# Approximate values from a learned model for materials that may not exist (not simulated directly)

[ML-DFT (r2SCAN)] BaCa4O5 [C2/m]: electronic permittivity = 3.7
[ML-r²SCAN+rVV10] HgMg2Se3 [P-6m2]: static dielectric constant = 11
[ML-r²SCAN+rVV10 with HSE06 band edges] NbP (101)/cubic C (100) interface, fit 2 (remark: this method failed a lab check): electron barrier = 4.2 eV
[ML-DFT (r2SCAN)] rhombohedral Cr₅Zr₆As₁₁ [#167]: shear modulus = 64 GPa
[ML-DFT (r2SCAN)] monoclinic AlGa₂LaO₆ [#8]: static dielectric constant = 15
[ML-r²SCAN+rVV10] SnO (001)/Ta (110) interface (remark: this method failed a lab check): work of separation = 1.7 J/m²
[ML-DFT (r2SCAN)] triclinic GaAsO₃Te [#1]: mean electron effective mass = 0.6 m_e
[ML-r²SCAN+U on a learned potential's paths] tetragonal NbMg₂O₄ [#141], migration of the Mg vacancy, ion charge: 2, path: the easiest: migration barrier = 0.9 eV
[an ML model of a dielectric-dependent hybrid + SOC] β-(Al₀.₂₅Ga₀.₇₅)₂O₃/β-(Al₀.₇₅In₀.₂₅)₂O₃ heterojunction, (010) orientation, at the in-plane lattice constant of β-Al₁.₅In₀.₂₅Ga₀.₂₅O₃ (remark: this method failed a lab check): hole barrier from the first layer into the second = 0.3 eV
[ML-DFT (r2SCAN)] tetragonal Ba₃Si₂O₅Br₄ [#90] (remark: without LO-TO splitting): highest zone-center phonon frequency = 1031 cm-1
[ML-DFT (r2SCAN)] tetragonal PtRh₆Co [#123]: formation energy = 0.0 eV/atom
[ML-DFT (r2SCAN)] orthorhombic AgC₃O₄N [#61] (remark: without LO-TO splitting): highest zone-center phonon frequency = 2134 cm-1